Approximate values from a learned model for materials that may not exist:

* RaGaNbO5 [C2/c, No. 15]: ML-r2SCAN meta-GGA effective mass (holes) 3.2 mₑ
* Si2CBr3 [C2/m]: ML-r2SCAN+rVV10 effective mass (holes) 1.7 mₑ
* ZnInVO4 [C2/m, No. 12]: ML-r2SCAN+U effective mass (holes) 7 mₑ
* CsRb3Te2At6I2Br4 [P-1, No. 2]: ML-r2SCAN+rVV10 effective mass (holes) 1.3 mₑ
* LaCuF6 [R-3m, No. 166]: ML-r2SCAN meta-GGA effective mass (holes) 5 mₑ
* SrAl2Se4 [I-4, No. 82]: ML-r2SCAN+rVV10 effective mass (holes) 1.5 mₑ
* K2Sn(NH2)6 [R-3, No. 148]: ML-r2SCAN meta-GGA effective mass (holes) 6 mₑ
* C6H8NaNO4 [C2/c, No. 15]: ML-r2SCAN+rVV10 effective mass (holes) 8 mₑ